Compound & Functional & Remark & Result \\
\hline
SrSnO3/K0.5Na0.5NbO3 on BaTiO3(001) & an ML model of a dielectric-dependent hybrid with spin–orbit coupling & this method failed a lab check & ΔE$_{c}$ (K$_{0.5}$Na$_{0.5}$NbO$_{3}$ relative to SrSnO$_{3}$) -0.82 eV \\
β-Al$_{0.25}$In$_{0.25}$Ga$_{1.5}$O$_{3}$/β-In$_{0.5}$Al$_{1.5}$O$_{3}$ heterojunction, strained to β-Ga$_{2}$O$_{3}$ (001) & an ML model of a dielectric-dependent hybrid with spin–orbit coupling & this method failed a lab check & ΔE$_{c}$ (β-Al$_{1.5}$In$_{0.5}$O$_{3}$ relative to β-Al$_{0.25}$In$_{0.25}$Ga$_{1.5}$O$_{3}$) 0.78 eV \\
β-In$_{0.5}$Al$_{0.5}$GaO$_{3}$/β-Al$_{1.25}$In$_{0.5}$Ga$_{0.25}$O$_{3}$ heterojunction, strained to β-Lu$_{2}$O$_{3}$ ($\bar{2}$01) & an ML model of a dielectric-dependent hybrid with spin–orbit coupling & this method failed a lab check & ΔE$_{c}$ (β-Al$_{1.25}$In$_{0.5}$Ga$_{0.25}$O$_{3}$ relative to β-Al$_{0.5}$In$_{0.5}$GaO$_{3}$) 0.48 eV \\
SrZrO$_{3}$/KNb$_{0.25}$Ta$_{0.75}$O$_{3}$ heterojunction, strained to Ba$_{0.5}$Sr$_{0.5}$Hf$_{0.75}$Ti$_{0.25}$O$_{3}$ (001) & an ML model of a dielectric-dependent hybrid with spin–orbit coupling & this method failed a lab check & ΔE$_{c}$ (KTa$_{0.75}$Nb$_{0.25}$O$_{3}$ relative to SrZrO$_{3}$) -2.08 eV \\
β-Ga$_{0.5}$Al$_{1.5}$O$_{3}$/β-AlGa$_{0.5}$In$_{0.5}$O$_{3}$ heterojunction, strained to β-Ga$_{2}$O$_{3}$ (001) & an ML model of a dielectric-dependent hybrid with spin–orbit coupling & this method failed a lab check & ΔE$_{c}$ (β-AlIn$_{0.5}$Ga$_{0.5}$O$_{3}$ relative to β-Al$_{1.5}$Ga$_{0.5}$O$_{3}$) -1.12 eV \\
SrZr0.75Ti0.25O3/LaScO3 on PbHf0.75Sn0.25O3(001) & an ML model of a dielectric-dependent hybrid with spin–orbit coupling & this method failed a lab check & ΔE$_{c}$ (LaScO$_{3}$ relative to SrZr$_{0.75}$Ti$_{0.25}$O$_{3}$) 1.56 eV \\
PbZr0.75Ti0.25O3/SrGeO3 on PbSnO3(001) & an ML model of a dielectric-dependent hybrid with spin–orbit coupling & this method failed a lab check & ΔE$_{c}$ (SrGeO$_{3}$ relative to PbZr$_{0.75}$Ti$_{0.25}$O$_{3}$) -2.00 eV \\
SrHf$_{0.25}$Zr$_{0.75}$O$_{3}$/LaScO$_{3}$ heterojunction, strained to LaInO$_{3}$ (001) & an ML model of a dielectric-dependent hybrid with spin–orbit coupling & this method failed a lab check & ΔE$_{c}$ (LaScO$_{3}$ relative to SrZr$_{0.75}$Hf$_{0.25}$O$_{3}$) 0.58 eV \\
β-Ga$_{0.75}$Al$_{1.25}$O$_{3}$/β-Ga$_{0.5}$Al$_{1.5}$O$_{3}$ heterojunction, strained to β-Al$_{1.25}$In$_{0.25}$Ga$_{0.5}$O$_{3}$ (001) & an ML model of a dielectric-dependent hybrid with spin–orbit coupling & this method failed a lab check & ΔE$_{c}$ (β-Al$_{1.5}$Ga$_{0.5}$O$_{3}$ relative to β-Al$_{1.25}$Ga$_{0.75}$O$_{3}$) 0.17 eV \\
CaSnO3/LaScO3 on Sr0.5Pb0.5HfO3(001) & an ML model of a dielectric-dependent hybrid with spin–orbit coupling & this method failed a lab check & ΔE$_{c}$ (LaScO$_{3}$ relative to CaSnO$_{3}$) 2.41 eV \\
La0.5Bi0.5Al0.75Sc0.25O3/BiAl0.75Sc0.25O3 heterojunction on a (001) BiAl0.75Sc0.25O3 substrate & an ML model of a dielectric-dependent hybrid with spin–orbit coupling & this method failed a lab check & ΔE$_{c}$ (BiAl$_{0.75}$Sc$_{0.25}$O$_{3}$ relative to La$_{0.5}$Bi$_{0.5}$Al$_{0.75}$Sc$_{0.25}$O$_{3}$) -0.34 eV \\
PbTiO$_{3}$/YInO$_{3}$ heterojunction, strained to AgNbO$_{3}$ (001) & an ML model of a dielectric-dependent hybrid with spin–orbit coupling & this method failed a lab check & ΔE$_{c}$ (YInO$_{3}$ relative to PbTiO$_{3}$) 1.59 eV \\
β-Ga$_{2}$O$_{3}$/β-Ga$_{1.75}$Al$_{0.25}$O$_{3}$ heterojunction, strained to β-Al$_{0.5}$Ga$_{1.5}$O$_{3}$ (001) & an ML model of a dielectric-dependent hybrid with spin–orbit coupling & this method failed a lab check & ΔE$_{c}$ (β-Al$_{0.25}$Ga$_{1.75}$O$_{3}$ relative to β-Ga$_{2}$O$_{3}$) 0.20 eV \\
β-Al$_{1.25}$In$_{0.5}$Ga$_{0.25}$O$_{3}$/β-Ga$_{0.5}$Al$_{1.5}$O$_{3}$ heterojunction, strained to β-Al$_{0.5}$In$_{0.25}$Ga$_{1.25}$O$_{3}$ (010) & an ML model of a dielectric-dependent hybrid with spin–orbit coupling & this method failed a lab check & ΔE$_{c}$ (β-Al$_{1.5}$Ga$_{0.5}$O$_{3}$ relative to β-Al$_{1.25}$In$_{0.5}$Ga$_{0.25}$O$_{3}$) 1.02 eV \\
K$_{0.5}$Na$_{0.5}$Ta$_{0.5}$Nb$_{0.5}$O$_{3}$/Bi$_{0.5}$Y$_{0.5}$ScO$_{3}$ heterojunction, strained to Ba$_{0.5}$Sr$_{0.5}$TiO$_{3}$ (001) & an ML model of a dielectric-dependent hybrid with spin–orbit coupling & this method failed a lab check & ΔE$_{c}$ (Y$_{0.5}$Bi$_{0.5}$ScO$_{3}$ relative to K$_{0.5}$Na$_{0.5}$Ta$_{0.5}$Nb$_{0.5}$O$_{3}$) 1.71 eV \\
SrSnO$_{3}$/CaSnO$_{3}$ heterojunction, strained to SrZrO$_{3}$ (001) & an ML model of a dielectric-dependent hybrid with spin–orbit coupling & this method failed a lab check & ΔE$_{c}$ (CaSnO$_{3}$ relative to SrSnO$_{3}$) 0.20 eV \\
PbZr0.25Ge0.75O3/KNbO3 on PrScO3(001) & an ML model of a dielectric-dependent hybrid with spin–orbit coupling & this method failed a lab check & ΔE$_{c}$ (KNbO$_{3}$ relative to PbZr$_{0.25}$Ge$_{0.75}$O$_{3}$) -0.73 eV \\
BiGaO3/Ca0.5Pb0.5SnO3 on KTaO3(001) & an ML model of a dielectric-dependent hybrid with spin–orbit coupling & this method failed a lab check & ΔE$_{c}$ (Ca$_{0.5}$Pb$_{0.5}$SnO$_{3}$ relative to BiGaO$_{3}$) 0.24 eV \\
β-Ga$_{1.5}$In$_{0.5}$O$_{3}$/β-Ga$_{1.75}$Al$_{0.25}$O$_{3}$ heterojunction, strained to β-In$_{0.25}$Ga$_{1.75}$O$_{3}$ (001) & an ML model of a dielectric-dependent hybrid with spin–orbit coupling & this method failed a lab check & ΔE$_{c}$ (β-Al$_{0.25}$Ga$_{1.75}$O$_{3}$ relative to β-In$_{0.5}$Ga$_{1.5}$O$_{3}$) 0.40 eV \\
BaTiO3/CaZrO3 on AgNbO3(001) & an ML model of a dielectric-dependent hybrid with spin–orbit coupling & this method failed a lab check & ΔE$_{c}$ (CaZrO$_{3}$ relative to BaTiO$_{3}$) 2.26 eV \\
LaScO$_{3}$/YIn$_{0.25}$Sc$_{0.75}$O$_{3}$ heterojunction, strained to KNbO$_{3}$ (001) & an ML model of a dielectric-dependent hybrid with spin–orbit coupling & this method failed a lab check & ΔE$_{c}$ (YSc$_{0.75}$In$_{0.25}$O$_{3}$ relative to LaScO$_{3}$) 0.35 eV \\
β-Ga$_{1.5}$Al$_{0.5}$O$_{3}$/β-Al$_{1.25}$In$_{0.5}$Ga$_{0.25}$O$_{3}$ heterojunction, strained to β-Ga$_{2}$O$_{3}$ (001) & an ML model of a dielectric-dependent hybrid with spin–orbit coupling & this method failed a lab check & ΔE$_{c}$ (β-Al$_{1.25}$In$_{0.5}$Ga$_{0.25}$O$_{3}$ relative to β-Al$_{0.5}$Ga$_{1.5}$O$_{3}$) 0.07 eV \\
β-Al$_{0.75}$In$_{0.5}$Ga$_{0.75}$O$_{3}$/β-Al$_{0.25}$In$_{0.5}$Ga$_{1.25}$O$_{3}$ heterojunction, strained to β-Ga$_{2}$O$_{3}$ ($\bar{2}$01) & an ML model of a dielectric-dependent hybrid with spin–orbit coupling & this method failed a lab check & ΔE$_{c}$ (β-Al$_{0.25}$In$_{0.5}$Ga$_{1.25}$O$_{3}$ relative to β-Al$_{0.75}$In$_{0.5}$Ga$_{0.75}$O$_{3}$) -0.24 eV \\
β-Al$_{1.25}$In$_{0.5}$Ga$_{0.25}$O$_{3}$/β-Al$_{0.5}$In$_{0.25}$Ga$_{1.25}$O$_{3}$ heterojunction, strained to β-Al$_{0.75}$Ga$_{1.25}$O$_{3}$ ($\bar{2}$01) & an ML model of a dielectric-dependent hybrid with spin–orbit coupling & this method failed a lab check & ΔE$_{c}$ (β-Al$_{0.5}$In$_{0.25}$Ga$_{1.25}$O$_{3}$ relative to β-Al$_{1.25}$In$_{0.5}$Ga$_{0.25}$O$_{3}$) -0.31 eV \\